Surrogate-model predictions

- P63mc MoN(10-10) on I4/mmm SnF4(001): ML-predicted r²SCAN+rVV10 (remark: this method failed a lab check: work of separation) work of separation 1.85 J/m^2
- Pnma FeB(001) on R-3m NaTmS2(10-14): ML-predicted r²SCAN+rVV10 (remark: this method failed a lab check: work of separation) work of separation 1.53 J/m^2
- Co(0001)/Mo-terminated Mo₃Si(110): ML-predicted r²SCAN+rVV10 (remark: this method has passed no lab check, and failed one on pairs that react) work of separation 4.44 J/m^2
- I41/amd YSi2(001) on Pnma Ir2Si(100): ML-predicted r²SCAN+rVV10 work of separation 5.2 J/m^2
- tetragonal Y₂BiO₂(101) grown on trigonal CaI₂(0001): ML-predicted r²SCAN+rVV10 (remark: this method failed a lab check: work of separation) work of separation 0.27 J/m^2
- RuAl(110) on Al-ended Nb2AlC(0001) (211 MAX structure): ML-predicted r²SCAN+rVV10 (remark: this method has passed no lab check, and failed one on pairs that react) work of separation 4.25 J/m^2
- orthorhombic InS(010) grown on trigonal ZrSe₂(0001): ML-predicted r²SCAN+rVV10 work of separation 0.22 J/m^2
- rhombohedral NaErS₂(0001) grown on tetragonal SrO₂(001): ML-predicted r²SCAN+rVV10 work of separation 0.4 J/m^2
- Cd(0001)/HfGeO₄(001): ML-predicted r²SCAN+rVV10 (remark: this method failed a lab check: a work of adhesion's change between two substrates) work of separation 0.5 J/m^2
- Hf(0001)/LaAlO₃(112̄0): ML-predicted r²SCAN+rVV10 (remark: this method failed a lab check: a work of adhesion's change between two substrates) work of separation 2.3 J/m^2
- Fm-3m HfN(100) on Fd-3m LuIr2(110): ML-predicted r²SCAN+rVV10 work of separation 3.68 J/m^2
- Fm-3m InTe(100) on Fm-3m Co2MnAl(110): ML-predicted r²SCAN+rVV10 work of separation 1.61 J/m^2
- cubic ZrRu(110) grown on cubic SiC₂N₄(110): ML-predicted r²SCAN+rVV10 (remark: this method failed a lab check: work of separation) work of separation 1.27 J/m^2
- tetragonal SnO₂(100) grown on cubic Rb₂Se(110): ML-predicted r²SCAN+rVV10 work of separation 0.8 J/m^2
- monoclinic Pt₃Si(110) grown on orthorhombic Mo₂C(010): ML-predicted r²SCAN+rVV10 work of separation 4.29 J/m^2
- orthorhombic MoP₂(111) grown on cubic Ca(110): ML-predicted r²SCAN+rVV10 work of separation 2.08 J/m^2
- C15 LuIr₂(100) grown on rhombohedral LaAlO₃(011̄2): ML-predicted r²SCAN+rVV10 (remark: this method failed a lab check: work of separation) work of separation 2.63 J/m^2
- rhombohedral Ti₅Al₂C₃(0001) grown on cubic ScPd₃(110): ML-predicted r²SCAN+rVV10 work of separation 4.34 J/m^2
- P-3m1 TiSe2(0001) on P21/m MoTe2(001): ML-predicted r²SCAN+rVV10 work of separation 0.37 J/m^2
- tetragonal WSi₂(101) grown on tetragonal TiSb₂(101): ML-predicted r²SCAN+rVV10 work of separation 2.1 J/m^2
- hexagonal Nb₅N₆(0001) grown on cubic HoTl(111): ML-predicted r²SCAN+rVV10 work of separation 3.14 J/m^2
- cubic HfRu(110) grown on tetragonal PtS(110): ML-predicted r²SCAN+rVV10 (remark: this method failed a lab check: work of separation) work of separation 3.1 J/m^2
- tetragonal CdSnP₂(100) grown on chalcopyrite MgGeAs₂(001): ML-predicted r²SCAN+rVV10 work of separation 1.38 J/m^2
- tetragonal CoSn₂(101) grown on cubic NbC(100): ML-predicted r²SCAN+rVV10 work of separation 1.41 J/m^2
- Pm-3m ThRh3(110) on Pm-3m SrZrO3(100): ML-predicted r²SCAN+rVV10 (remark: this method failed a lab check: work of separation) work of separation 2.07 J/m^2
- Cmcm ScGe2(021) on P21/m TiS3(10-1): ML-predicted r²SCAN+rVV10 (remark: this method failed a lab check: work of separation) work of separation 0.68 J/m^2
- hexagonal HfB₂(101̄1) grown on CsCl-type PrHg(110): ML-predicted r²SCAN+rVV10 work of separation 2.25 J/m^2
- P4/nmm AgLaOS(102) on I-4 ZnAl2Te4(100): ML-predicted r²SCAN+rVV10 work of separation 0.36 J/m^2
- Fddd TiSi2(001) on P-6m2 NbN(10-12): ML-predicted r²SCAN+rVV10 work of separation 3.89 J/m^2
- orthorhombic ZrGe₂(021) grown on zinc-blende BeTe(110): ML-predicted r²SCAN+rVV10 (remark: this method failed a lab check: work of separation) work of separation 0.93 J/m^2
- B2 TiTc(110) grown on monoclinic Ga₂O₃(100): ML-predicted r²SCAN+rVV10 (remark: this method failed a lab check: work of separation) work of separation 1.51 J/m^2
- β-Ta₂N(112̄1̄) grown on rhombohedral Bi₂Se₃(0001): ML-predicted r²SCAN+rVV10 (remark: this method failed a lab check: work of separation) work of separation 2.18 J/m^2